* LaAg2Sn2 (C2/m): ML-r2SCAN meta-GGA R at λ = 550 nm 52 %
* Ba₂Pd₃NiSi₄ (P4̄m2): ML-r2SCAN meta-GGA R at λ = 550 nm 56 %
* Ca₃AgPt₃ (Imm2): ML-r2SCAN meta-GGA R at λ = 550 nm 43 %
* Ca2Pd2Sn2B (Cmme): ML-r2SCAN meta-GGA R at λ = 550 nm 49 %
* La6Ag2IrAu6 (C2/c): ML-r2SCAN meta-GGA R at λ = 550 nm 51 %
* SrCa2NiGa (I4mm): ML-r2SCAN meta-GGA R at λ = 550 nm 57 %
* Sc3TlSi (Pm-3m): ML-r2SCAN meta-GGA R at λ = 550 nm 51 %
* EuTe₂P₂ (P3̄m1): ML-r2SCAN meta-GGA R at λ = 550 nm 37 %
* Sr₃Mg₉Sc₇Ag (P4mm): ML-r2SCAN meta-GGA R at λ = 550 nm 55 %
* Ag₁₀Te₃AuSe₄ (P2₁/m): ML-r2SCAN meta-GGA R at λ = 550 nm 32 %
* Cs12La8Ti3AlGe16 (P-4): ML-r2SCAN meta-GGA R at λ = 550 nm 40 %
* Y₃CaAgAu₂Ga₂ (Amm2): ML-r2SCAN meta-GGA R at λ = 550 nm 53 %
* Ca₃Ga₂Rh₃ (Cmcm): ML-r2SCAN meta-GGA R at λ = 550 nm 54 %
* Ga4CoPd4Au7 (P4/mmm): ML-r2SCAN meta-GGA R at λ = 550 nm 61 %
* Ca₃Mg₁₇Nb₂Au₆ (Cmmm): ML-r2SCAN meta-GGA R at λ = 550 nm 66 %
* In₂TiPd₃ (Cmmm): ML-r2SCAN meta-GGA R at λ = 550 nm 54 %